Rough figures, taken from calculations and perturbed at random

α-Al2O3 in R-3c, Ga on Al's site next to Ti on Al's site | approximate HSE06 | binding energy (positive if they attract) (Ga_Al(0) + Ti_Al(+1) → Ga_Al–Ti_Al(+1)): -0.15 eV
monoclinic HfO2 in P21/c, Si on Hf's site next to Si on Hf's site | approximate HSE06 | binding energy (positive if they attract) (Si_Hf(0) + Si_Hf(0) → Si_Hf–Si_Hf(0)): 1.1 eV
4H-CSi, defect pair of a substitutional Be impurity at the Si site and a substitutional Al impurity at the Si site (Be(Si)–Al(Si)) | approximate HSE06 | binding energy (positive if they attract) (Fermi level at the valence band's top): 0.22 eV
wurtzite GaN in P6₃mc, defect pair of a N vacancy and a substitutional Si impurity at the Ga site (V(N)–Si(Ga)) | approximate HSE06 | binding energy (positive if they attract) (Si_Ga(+1) + v_N(-1) → Si_Ga–v_N(0)): -0.11 eV
HfZrO4 in Pc, W on Hf's site next to a vacancy of O, an ordered alloy | approximate HSE06 (remark: some electrons of W_Hf–v_O(-3) may be the host's own; some electrons of W_Hf(-3) may be the host's own) | binding energy (positive if they attract) (W_Hf(-3) + v_O(0) → W_Hf–v_O(-3)): 1.74 eV
wurtzite AlN, defect pair of a N vacancy and a substitutional Ca impurity at the Al site (V(N)–Ca(Al)) | approximate HSE06 | binding energy (positive if they attract) (between neutral defects): 4.65 eV
Si-I, defect pair of substitutional S and substitutional C (S(Si)–C(Si)) | approximate HSE06 | binding energy (positive if they attract) (C_Si(0) + S_Si(0) → C_Si–S_Si(0)): 1.09 eV
monoclinic O₂Zr in P2₁/c, defect pair of a substitutional La impurity at the Zr site and a substitutional F impurity at the O site (La(Zr)–F(O)) | approximate HSE06 | binding energy (positive if they attract) (F_O(+1) + La_Zr(-1) → F_O–La_Zr(0)): 0.64 eV
tetragonal rutile O₂Sn, defect pair of a Sn vacancy and a substitutional Nb impurity at the Sn site (V(Sn)–Nb(Sn)) | approximate HSE06 (remark: Nb_Sn–v_Sn can rearrange into a lower defect; v_Sn(-4) may not be converged; v_Sn can rearrange into a lower defect) | binding energy (positive if they attract) (Nb_Sn(+1) + v_Sn(-4) → Nb_Sn–v_Sn(-3)): 2.66 eV
Ge-I, defect pair of substitutional Si and substitutional P (Si(Ge)–P(Ge)) | approximate HSE06 | binding energy (positive if they attract) (between neutral defects): -0.01 eV